Surrogate-model predictions

β-Ga2O3 [C2/m], substitutional calcium on the gallium sublattice next to a N_i interstitial by estimated HSE06 (remark: shallow levels aren't counted) -> thermodynamic charge transition level (+2/+1) from the valence band 0.47 eV
β-Si3N4, Cd on Si's site next to Sn on Si's site by ML-estimated HSE06 (remark: shallow levels aren't counted) -> thermodynamic 0/-1 level above the valence band 0.89 eV
diamond cubic elemental silicon [#227], pair made of O at an interstitial site and vanadium at an interstitial site by ML-estimated HSE06 (remark: shallow levels aren't counted) -> transition level above valence band (+2/+1) 0.22 eV
theta-Al2O3, one Fe atom in an interstitial position immediately neighbouring F substituting for O by ML-HSE06 (remark: shallow levels aren't counted) -> transition level above valence band (+2/+1) 3.49 eV
α-Ge, nearest-neighbor pair of a Na_i interstitial and a K_i interstitial by estimated HSE06 (remark: shallow levels aren't counted) -> transition level above valence band (+2/0) 0.65 eV
alpha-quartz SiO2 [P3221], single Na interstitial and Te substituting for O side by side by estimated HSE06 (remark: shallow levels aren't counted) -> ε(+1/-1) − E_V 6.06 eV
polar orthorhombic HfO2, Lu on Hf's site next to interstitial N by ML-HSE06 (remark: shallow levels aren't counted) -> +3/+2 level, VBM-referenced 0.65 eV
4H-SiC, Re_Si-V_Si complex by ML-predicted HSE06 (remark: shallow levels aren't counted) -> transition level above valence band (+2/+1) 0.69 eV
cuprite (Cu2O), N on O's site next to Te on O's site by estimated HSE06 (remark: shallow levels aren't counted) -> ε(+1/-1) above the valence band maximum 0.94 eV
bixbyite In2O3, Ba_In substitution next to a fluorine interstitial by ML-predicted HSE06 (remark: shallow levels aren't counted) -> energy of the +1/0 transition above the valence band top 0.51 eV
monoclinic ZrO2, Ta substituting for Zr next to Nb at a site normally held by Zr by ML-HSE06 (remark: shallow levels aren't counted) -> position of the 0/-1 level above the VBM 4.74 eV
wurtzite AlN, C on the N sublattice and one Cl atom in place of a host N atom side by side by ML-predicted HSE06 (remark: shallow levels aren't counted) -> +1/-1 ionization level above the VBM 5.23 eV